Estimated by a model fitted to DFT

{"compound": "wurtzite AlN", "system": "complex of Hf replacing an Al atom and W on the Al site", "method": "surrogate HSE06", "binding energy associated with Hf_Al(+1) + W_Al(+3) → Hf_Al–W_Al(+4) [eV]": -1.62}
{"compound": "polar orthorhombic HfO2", "system": "Cu on the Hf site next to Zr substituting for Hf", "method": "ML-estimated HSE06", "charge-conserving binding energy for Cu_Hf(0) + Zr_Hf(0) → Cu_Hf–Zr_Hf(0) [eV]": 0.12}
{"compound": "bixbyite In2O3", "space_group": "Ia-3", "system": "W at a site normally held by In and Te at a site normally held by O side by side", "method": "ML-estimated HSE06", "defect-pair binding energy for Te_O(0) + W_In(+3) + 2 e⁻ → Te_O–W_In(+1) [eV]": 0.56}
{"compound": "zinc-blende AlAs", "system": "La on Al's site next to Sr on Al's site", "method": "ML-estimated HSE06", "binding energy evaluated at mid-gap [eV]": 0.03}
{"compound": "c-Si", "system": "nearest-neighbour pair of substitutional Sr on the Si site and a single P atom replacing Si", "method": "ML-HSE06", "binding energy (positive if they attract) (between neutral defects) [eV]": 1.68}
{"compound": "alpha-quartz SiO2", "system": "strontium substituting for silicon next to a potassium atom at an interstitial site", "method": "ML-predicted HSE06", "binding energy (positive if they attract) (Fermi level at mid-gap) [eV]": 2.72}
{"compound": "α-Al2O3", "system": "nearest-neighbor pair of substitutional La on the Al sublattice and Ga in place of one Al atom", "method": "ML-predicted HSE06", "binding energy of the -2 complex [eV]": 0.45}
{"compound": "monoclinic ZrO2", "space_group": "P21/c", "system": "Li at an interstitial site and Ba occupying one Zr site side by side", "method": "ML-HSE06", "reaction energy gain for Ba_Zr(0) + Li_i(+1) → Ba_Zr–Li_i(+1) [eV]": 0.39}
{"compound": "diamond-cubic Ge", "space_group": "Fd-3m", "system": "substitutional As on the Ge sublattice paired with a Li interstitial", "method": "ML-predicted HSE06", "fixed-charge binding energy (q = +2) [eV]": -0.33}
{"compound": "HfSiO4", "space_group": "I41/amd", "system": "zirconium replacing a hafnium atom next to a nitrogen atom at an interstitial site", "method": "ML-estimated HSE06", "stabilization energy of the pair in Zr_Hf(0) + N_i(-1) → Zr_Hf–N_i(-1) [eV]": 0.32}
{"compound": "C", "space_group": "Fd-3m", "system": "single N interstitial and the Sn-on-C substitution side by side", "method": "ML-estimated HSE06", "binding energy (positive if they attract) (Sn_C(0) + N_i(0) → Sn_C–N_i(0)) [eV]": 0.49}
{"compound": "β-Si3N4", "space_group": "P63/m", "system": "Fe in place of one Si atom paired with Ga at a N site", "method": "ML-predicted HSE06", "complex binding energy, Fe_Si(-2) + Ga_N(-2) → Fe_Si–Ga_N(-4) [eV]": -1.1}
{"compound": "rhombohedral LaAlO3", "space_group": "R-3c", "system": "C on Al's site next to N on O's site", "method": "estimated HSE06", "defect-pair binding energy for C_Al(+2) + N_O(+4) → C_Al–N_O(+6) [eV]": 1.45}
{"compound": "wurtzite ZnO", "system": "Mg on Zn's site next to Zr on Zn's site", "method": "ML-predicted HSE06", "binding energy with the Fermi level at mid-gap [eV]": 0.02}
{"compound": "MgO", "space_group": "Fm-3m", "system": "1NN complex of the B_Mg substitutional defect with Te on the O sublattice", "method": "surrogate HSE06", "pair binding energy for a Fermi level at mid-gap [eV]": 1.93}
{"compound": "anatase (TiO2)", "system": "Ti vacancy paired with a Cr_i interstitial", "method": "ML-estimated HSE06", "complex binding energy, v_Ti(0) + Cr_i(+4) → v_Ti–Cr_i(+4) [eV]": 1.96}
{"compound": "litharge-type SnO", "system": "nearest-neighbour configuration of As occupying one Sn site and a single H interstitial", "method": "ML-predicted HSE06", "pair binding energy (As_Sn(-1) + H_i(+1) → As_Sn–H_i(0)) [eV]": 0.94}
{"compound": "4H-SiC", "system": "carbon atom at an interstitial site beside a titanium atom occupying a silicon site", "method": "ML-HSE06", "binding energy with the Fermi level at the valence band's top [eV]": 0.91}
{"compound": "bulk 2H-MoS2", "system": "nearest-neighbor pair of niobium at a molybdenum site and substitutional lanthanum on the molybdenum sublattice", "method": "ML-predicted HSE06", "binding energy at E_F = the valence band's top [eV]": 0.53}
{"compound": "wurtzite GaN", "space_group": "P63mc", "system": "interstitial Be beside Ge substituting for Ga", "method": "ML-HSE06", "pair binding energy (Ge_Ga(+1) + Be_i(+2) + 2 e⁻ → Ge_Ga–Be_i(+1)) [eV]": 0}
{"compound": "bulk 2H-WSe2", "system": "Mo on W's site next to Sn on W's site", "method": "ML-predicted HSE06", "binding energy (positive if they attract) (Fermi level at the conduction band's bottom) [eV]": -0.19}
{"compound": "rutile SnO2", "space_group": "P42/mnm", "system": "H_i defect paired with Cu on the Sn sublattice at nearest-neighbour distance", "method": "surrogate HSE06", "complex binding energy with E_F at mid-gap [eV]": 1.53}
{"compound": "sinoite (Si2N2O)", "system": "Ca atom occupying a Si site next to Ni at a Si site", "method": "ML-predicted HSE06", "binding energy (positive if they attract) (Ca_Si(0) + Ni_Si(0) → Ca_Si–Ni_Si(0)) [eV]": 1.47}
{"compound": "cubic Y2O3", "system": "Fe_Y-Ge_Y pair", "method": "estimated HSE06", "binding energy (positive if they attract) (between neutral defects) [eV]": 1.76}
{"compound": "beta-Ga2O3", "system": "Ba on Ga's site next to La on Ga's site", "method": "ML-predicted HSE06", "neutral binding energy [eV]": 0.38}
{"compound": "Hf0.5Zr0.5O2 in hafnia's polar orthorhombic form, with Hf and Zr in alternate (001) planes", "system": "Ca replacing a Hf atom paired with a W atom occupying a Hf site", "method": "ML-predicted HSE06", "energy lowering upon pairing, Ca_Hf(-2) + W_Hf(-3) → Ca_Hf–W_Hf(-5) [eV]": -0.69}
{"compound": "bulk hexagonal BN", "system": "single F atom replacing N next to one Al atom in place of a host B atom", "method": "ML-HSE06", "binding energy (positive if they attract) (Al_B(0) + F_N(+2) → Al_B–F_N(+2)) [eV]": 1.43}
{"compound": "CuAu-I ordered InGaAs2", "space_group": "P-4m2", "system": "nearest-neighbor pair of Te on the As site and P in place of one In atom, an ordered alloy", "method": "ML-predicted HSE06", "complex binding energy with E_F at the conduction band's bottom [eV]": 0.58}
{"compound": "zinc-blende InP", "system": "F on P's site next to Si on In's site", "method": "ML-estimated HSE06", "binding energy (positive if they attract) (Fermi level at the valence band's top) [eV]": -0.17}
{"compound": "zinc-blende CdTe", "system": "first-neighbour pair formed by Al at a site normally held by Cd and the C-on-Cd substitution", "method": "estimated HSE06", "binding energy (positive if they attract) (Al_Cd(+1) + C_Cd(+2) → Al_Cd–C_Cd(+3)) [eV]": -0.33}